CaPbSnI6 [P312]
functional: ML-r2SCAN+rVV10
estimated band-gap energy: 2.68 eV